Machine-learning estimates, not calculations

Within estimated r²SCAN+rVV10, Fm-3m SrF2(111) on R-3m RbLuS2(0001) is found to have a work per unit area to separate the interface into two free surfaces of 0.2 J m⁻².
Within estimated r²SCAN+rVV10, Pm-3m ScPt3(110) on I-42d ZnSnAs2(110) (remark: this method failed a lab check: work of separation) is found to have a work per unit area to separate the interface into two free surfaces of 3.08 J m⁻².
Cmc21 Ca3Ti2O7(100) on Pnma Sb2Se3(100) was studied in estimated r²SCAN+rVV10, where its work per unit area to separate the interface into two free surfaces equals 0.35 J m⁻².
C2/m TaSb2(001) on Pm-3m CsAu(110) was studied in estimated r²SCAN+rVV10 (remark: this method failed a lab check: work of separation), where its work per unit area to separate the interface into two free surfaces equals 1.16 J m⁻².
Within estimated r²SCAN+rVV10, P6/mmm YCu5(10-10) on Pnma Nb2C(100) is found to have a work per unit area to separate the interface into two free surfaces of 3.47 J m⁻².
a Mg(0001) coating on NiSi(210) was studied in estimated r²SCAN+rVV10 (remark: this method has passed no lab check, and failed one on pairs that react), where its reversible work per unit area to separate the interface into two free surfaces equals 2.2 J m⁻².
Within estimated r²SCAN+rVV10, Pnnm Ti2Se(010) on Pm-3n Mo3Si(111) is found to have a work per unit area to separate the interface into two free surfaces of 3.86 J m⁻².
P4/mmm MnIr(112) on Imm2 Cu2SnTe3(121) was studied in estimated r²SCAN+rVV10, where its work per unit area to separate the interface into two free surfaces equals 2.19 J m⁻².
I4/m Ti5Se4(110) on Fd-3m Ge(111) was studied in estimated r²SCAN+rVV10 (remark: this method failed a lab check: work of separation), where its work per unit area to separate the interface into two free surfaces equals 1.07 J m⁻².
a La(001) coating on anatase-structured TiO2(101) was studied in estimated r²SCAN+rVV10 (remark: this method failed a lab check: a work of adhesion's change between two substrates), where its reversible work per unit area to separate the interface into two free surfaces equals 2.08 J m⁻².
Within estimated r²SCAN+rVV10, Fm-3m YP(100) on Fm-3m BaTe(100) (remark: this method failed a lab check: work of separation) is found to have a work per unit area to separate the interface into two free surfaces of 0.49 J m⁻².
Within estimated r²SCAN+rVV10, Ibam Na3AgO2(001) on P-3m1 Cs2PtC2(10-10) is found to have a work per unit area to separate the interface into two free surfaces of 0.47 J m⁻².
Fm-3m LuS(100) on Aem2 Bi2TeO5(100) was studied in estimated r²SCAN+rVV10 (remark: this method failed a lab check: work of separation), where its work per unit area to separate the interface into two free surfaces equals 1.19 J m⁻².
Pm-3m FeRh(111) on Pbam Y4C5(010) was studied in estimated r²SCAN+rVV10, where its work per unit area to separate the interface into two free surfaces equals 3.8 J m⁻².
Within estimated r²SCAN+rVV10, Fd-3m LiGa(110) on Fddd RuGa2(010) (remark: this method failed a lab check: work of separation) is found to have a work per unit area to separate the interface into two free surfaces of 2.12 J m⁻².
a Ni(001) coating on ScPO4(100) was studied in estimated r²SCAN+rVV10 (remark: this method failed a lab check: a work of adhesion's change between two substrates), where its reversible work per unit area to separate the interface into two free surfaces equals 0.92 J m⁻².
P6/mmm TiB2(10-12) on F-43m ScAuSn(110) was studied in estimated r²SCAN+rVV10 (remark: this method failed a lab check: work of separation), where its work per unit area to separate the interface into two free surfaces equals 3.2 J m⁻².
P21/m TiS3(10-1) on R-3m YOF(0001) was studied in estimated r²SCAN+rVV10, where its work per unit area to separate the interface into two free surfaces equals 0.32 J m⁻².
Within estimated r²SCAN+rVV10, Pnma PtGe(101) on R-3m GeSb2Te4(0001) (remark: this method failed a lab check: work of separation) is found to have a work per unit area to separate the interface into two free surfaces of 0.92 J m⁻².
a Ca(001) coating on PdSi(111) was studied in estimated r²SCAN+rVV10 (remark: this method has passed no lab check, and failed one on pairs that react), where its reversible work per unit area to separate the interface into two free surfaces equals 2.25 J m⁻².
Within estimated r²SCAN+rVV10, P63/mmc Ru(10-11) on P-3m1 SiTe2(01-11) is found to have a work per unit area to separate the interface into two free surfaces of 3.29 J m⁻².
F-43m Li2AgSb(100) on Fm-3m MgO(100) was studied in estimated r²SCAN+rVV10, where its work per unit area to separate the interface into two free surfaces equals 0.7 J m⁻².
Within estimated r²SCAN+rVV10, Pm-3m ScPd3(110) on Fd-3m CoAl2O4(110) (remark: this method failed a lab check: work of separation) is found to have a work per unit area to separate the interface into two free surfaces of 2.41 J m⁻².
Within estimated r²SCAN+rVV10, Pa-3 PtAs2(110) on Fm-3m Xe(110) is found to have a work per unit area to separate the interface into two free surfaces of 0.25 J m⁻².
Pm-3m LaPb3(110) on Fm-3m NaCl(100) was studied in estimated r²SCAN+rVV10 (remark: this method failed a lab check: work of separation), where its work per unit area to separate the interface into two free surfaces equals 0.35 J m⁻².
Within estimated r²SCAN+rVV10, P6/mmm YB2(10-11) on F-43m LiZnN(110) (remark: this method failed a lab check: work of separation) is found to have a work per unit area to separate the interface into two free surfaces of 2.35 J m⁻².
Within estimated r²SCAN+rVV10, R-3 ZnTiO3(0001) on Pnma SrCaGe(100) is found to have a work per unit area to separate the interface into two free surfaces of 2.16 J m⁻².
P4/mmm TiAl(110) on Pbam Ru5Si3(100) was studied in estimated r²SCAN+rVV10, where its work per unit area to separate the interface into two free surfaces equals 4.8 J m⁻².
Pnnm Zr2Se(100) on Pm-3m YZn(110) was studied in estimated r²SCAN+rVV10, where its work per unit area to separate the interface into two free surfaces equals 1.85 J m⁻².
Within estimated r²SCAN+rVV10, Cmcm LaRh(010) on P63/mmc Ti2AlN(10-10) is found to have a work per unit area to separate the interface into two free surfaces of 1.53 J m⁻².
Fm-3m SrO(100) on Pnma SrCaGe(001) was studied in estimated r²SCAN+rVV10, where its work per unit area to separate the interface into two free surfaces equals 0.64 J m⁻².
Within estimated r²SCAN+rVV10, Fd-3m TiW(110) [bcc (110)] on P3221 CaIr2P2(10-10) (remark: this method failed a lab check: work of separation) is found to have a work per unit area to separate the interface into two free surfaces of 3.12 J m⁻².